Estimated by a model fitted to DFT

Crystal; Symmetry; System; Functional; Remark; Result
zircon (ZrSiO4); -; indium-phosphorus pair (In_Zr–P_Si); surrogate HSE06; shallow levels aren't counted; (+/0) donor level above the valence band 0.15 eV
α-quartz SiO2; P3221, #154; copper-hydrogen pair (Cu_i–H_i); surrogate HSE06; -; binding energy of the complex for Cu_i^{-} + H_i^{-} ⇌ (Cu_i–H_i)^{2-} (energy cost of separating the pair) -0.35 eV
ZnO; -; indium-fluorine pair (In_Zn–F_i); ML-HSE06; shallow levels aren't counted; (+/0) donor level above the valence band 0.02 eV
alpha-Al2O3; R-3c; Ag on Al's site next to interstitial O; ML-HSE06; shallow levels aren't counted; (-/2-) double acceptor level above the valence band 2.57 eV
anatase (TiO2); -; zinc-nickel pair (Zn_Ti–Ni_i); surrogate HSE06; -; binding energy of the complex for neutral defects (energy cost of separating the pair) 4.31 eV
romarchite (SnO); -; chlorine-copper pair (Cl_O–Cu_Sn); ML-HSE06; -; binding energy of the complex for Fermi level in the middle of the gap (energy cost of separating the pair) 0.74 eV
cubic Sc2O3; Ia-3, #206; germanium-silicon pair (Ge_Sc–Si_Sc); estimated HSE06; -; binding energy of the complex for Ge_Sc^{3-} + Si_Sc^{-} ⇌ (Ge_Sc–Si_Sc)^{4-} (energy cost of separating the pair) 0.33 eV
monoclinic ZrO2; -; chlorine-cobalt pair (Cl_O–Co_i); estimated HSE06; -; binding energy of the complex for Fermi level in the middle of the gap (energy cost of separating the pair) -0.1 eV
monoclinic HfO2; P21/c; Al on Hf's site next to interstitial K; ML-estimated HSE06; -; binding energy of the complex for Al_Hf^{-} + K_i^{+} ⇌ (Al_Hf–K_i)^{0} (energy cost of separating the pair) 1.06 eV
InGaZnO4; P2/m; Lu on Ga's site next to Si on Ga's site, an ordered alloy; ML-predicted HSE06; -; binding energy of the complex for Lu_Ga^{0} + Si_Ga^{+} ⇌ (Lu_Ga–Si_Ga)^{+} (energy cost of separating the pair) 0.17 eV
3C-SiC; F-43m, #216; aluminum-arsenic pair (Al_C–As_C); surrogate HSE06; -; binding energy of the complex for Al_C^{+} + As_C^{+} ⇌ (Al_C–As_C)^{2+} (energy cost of separating the pair) -0.06 eV
wurtzite AlN; P63mc; As on N's site next to Sb on Al's site; estimated HSE06; shallow levels aren't counted; (0/-) acceptor level above the valence band 5.24 eV
Si2N2O; Cmc21, #36; nickel-yttrium pair (Ni_Si–Y_Si); ML-estimated HSE06; -; binding energy of the complex for Ni_Si^{0} + Y_Si^{+} ⇌ (Ni_Si–Y_Si)^{+} (energy cost of separating the pair) 1.06 eV
cubic In2O3; -; barium-gallium pair (Ba_In–Ga_In); surrogate HSE06; -; binding energy of the complex for Ba_In^{0} + Ga_In^{0} ⇌ (Ba_In–Ga_In)^{0} (energy cost of separating the pair) 0.63 eV
Nb; Im-3m; Pt migration by the vacancy mechanism, bcc, on Nb's site, paired with a vacancy of Nb; ML-estimated r2SCAN; -; migration barrier 1.37 eV
InP; -; niobium-hydrogen pair (Nb_In–H_i); ML-HSE06; -; binding energy of the complex for Fermi level in the middle of the gap (energy cost of separating the pair) 0.26 eV
β-Ga2O3; -; copper-gallium pair (Cu_i–Ga_i); ML-estimated HSE06; shallow levels aren't counted; (5+/4+) transition level below the conduction band 3.01 eV
Cu2O; Pn-3m; N on O's site next to a vacancy of O; ML-estimated HSE06; shallow levels aren't counted; (+/0) donor level above the valence band 0.2 eV
diamond cubic Si; Fd-3m; interstitial Fe next to interstitial O; ML-estimated HSE06; -; binding energy of the complex for Fermi level in the middle of the gap (energy cost of separating the pair) 0.44 eV
BN; F-43m, #216; niobium-silicon pair (Nb_B–Si_B); ML-estimated HSE06; shallow levels aren't counted; (3+/2+) triple donor level above the valence band 1.94 eV
hexagonal La2O3; -; phosphorus-zirconium pair (P_O–Zr_La); ML-predicted HSE06; -; binding energy of the complex for P_O^{3+} + Zr_La^{+} ⇌ (P_O–Zr_La)^{4+} (energy cost of separating the pair) 0.71 eV
C; Fd-3m; Al on C's site next to interstitial Mn; ML-predicted HSE06; -; binding energy of the complex for Al_C^{0} + Mn_i^{2+} ⇌ (Al_C–Mn_i)^{2+} (energy cost of separating the pair) 2.46 eV
SrTiO3; I4/mcm; F migration by the interstitial mechanism, tetragonal, charge +1; ML-estimated r2SCAN; -; migration barrier 1.72 eV
2H-WS2; P63/mmc; Y on W's site next to interstitial Li; ML-predicted HSE06; -; binding energy of the complex for Y_W^{2-} + Li_i^{+} ⇌ (Y_W–Li_i)^{-} (energy cost of separating the pair) 1.01 eV